{"compound": "Ti(0001) on SrO-ended SrTiO3(001) (cubic perovskite structure)", "method": "ML-r2SCAN+rVV10 with HSE06 band edges", "n-type Schottky barrier height [eV]": 0.01}
{"compound": "fcc Au(100)/orthorhombic AuSn4(001) stack", "method": "ML-r2SCAN+rVV10", "remark": "this method failed a lab check", "separation work [J/m^2]": 1.85}
{"compound": "InCdAsS", "space_group": "R3m", "system": "Ag_Cd center, in the growth that favours it most", "method": "ML-r2SCAN+rVV10 with HSE06 band edges", "remark": "further charges may be stable", "formation energy ΔE_f with the Fermi level at the center of the bandgap [eV]": 0.70}
{"compound": "Mg(0001)/AlF3(10−10) (rhombohedral trifluoride type) interface", "method": "ML-r2SCAN+rVV10 with HSE06 band edges", "n-type Schottky barrier height [eV]": 2.28}
{"compound": "junction between GaSb0.25As0.75 and Ge0.59375Si0.40625, (001) orientation, at the in-plane lattice constant of Ge", "method": "ML-HSE06 + spin-orbit coupling", "remark": "this method failed a lab check", "conduction-band edge of Si0.40625Ge0.59375 above that of GaAs0.75Sb0.25 [eV]": -0.19}
{"compound": "(20-1) NbCrMnTe4 surface", "space_group": "Cm", "method": "ML-DFT (r2SCAN)", "E_surf [J/m^2]": 0.23}
{"compound": "a-Hf0.76Sc0.18Al0.06O0.752N0.752", "method": "ML-r2SCAN+rVV10", "remark": "a learned potential made the glass", "E-modulus [GPa]": 162}
{"compound": "Mg5Ga6SeS13", "space_group": "Fddd", "system": "Ga on Mg's site", "method": "ML-r2SCAN with HSE06 band edges", "remark": "further charges may be stable", "(0/1-) defect level above the top of the valence band [eV]": 2.38}
{"compound": "junction between Ga0.875In0.125As and Hg0.0625Zn0.9375S0.0625Se0.9375, (110) orientation, at the in-plane lattice constant of GaAs", "method": "ML-HSE06 + spin-orbit coupling", "remark": "this method failed a lab check", "conduction-band edge of Hg0.0625Zn0.9375S0.0625Se0.9375 above that of In0.125Ga0.875As [eV]": 0.07}
{"compound": "Ga2Cu7MnSi2", "space_group": "P2/c", "method": "ML-DFT (r2SCAN)", "bulk modulus B_0 [GPa]": 129}
{"compound": "TaSi", "space_group": "Cmcm", "system": "(130) surface", "method": "an ML model of the study of adsorption in HSE06 (starting from r2SCAN+rVV10's structures)", "hydrogen adsorption energy calculated with the HSE06 hybrid functional [eV]": -0.26}
{"compound": "AlBa3F9", "space_group": "Pnma", "system": "Ga_Al center", "method": "ML-r2SCAN with HSE06 band edges", "remark": "further charges may be stable", "(0/1-) defect level above the top of the valence band [eV]": 7.04}
{"compound": "Pd2BiAs", "space_group": "P-6m2", "method": "ML-DFT (r2SCAN)", "shear modulus G [GPa]": 25.0}
{"compound": "Zn2GeO4", "space_group": "Fd-3m", "system": "at 300 K", "method": "ML-DFT (r2SCAN)", "isotopically pure lattice thermal conductivity [W/(m·K)]": 12.1}
{"compound": "a-Sb16P5Se79", "method": "ML-r2SCAN+rVV10", "remark": "a learned potential made the glass", "density [g cm⁻³]": 4.58}
{"compound": "amorphous SiO2–HfO2 dielectric stack whose Mg–Sm–O interlayer contains 3.6×10¹⁴ cations per square centimetre (50% Mg and 50% Sm)", "method": "ML-DFT (r2SCAN)", "remark": "a learned potential made the glass; this method failed a lab check; the HfO2 is largely crystalline", "Vth change [V]": -0.430}
{"compound": "Ba2HF3", "space_group": "Amm2", "method": "ML-DFT (r2SCAN)", "effective hole mass [m₀]": 3.3}
{"compound": "KYGeS4", "space_group": "P21", "method": "ML-hybrid DFT (HSE06)", "ion-clamped dielectric constant": 4.34}
{"compound": "antifluorite Ir2P(100) contact on trigonal La2O2Se(01-11)", "method": "ML-r2SCAN+rVV10 with HSE06 band edges", "remark": "this method failed a lab check", "n-type Schottky barrier height [eV]": 1.39}
{"compound": "BaTiS3", "space_group": "P63cm", "system": "at 300 K", "method": "ML-DFT (r2SCAN)", "isotopically pure lattice thermal conductivity [W/(m·K)]": 1.52}
{"compound": "Fd-3m ZnGa2O4(110) on R-3m LaSb5O12(10-14)", "method": "ML-r2SCAN+rVV10", "remark": "this method failed a lab check", "separation work [J/m^2]": 1.51}
{"compound": "amorphous 50SiO2-25MgO-17HfO2-8ZrO2 (mol%)", "method": "ML-r2SCAN+rVV10", "remark": "a learned potential made the glass", "density [g cm⁻³]": 4.08}
{"compound": "NiTaCsS3", "space_group": "P2_1/m", "method": "ML-DFT (r2SCAN)", "formation energy [eV atom⁻¹]": -1.18}
{"compound": "Y4RaSi5O17", "space_group": "P2_1/m", "method": "ML-DFT (r2SCAN)", "formation energy [eV atom⁻¹]": -3.48}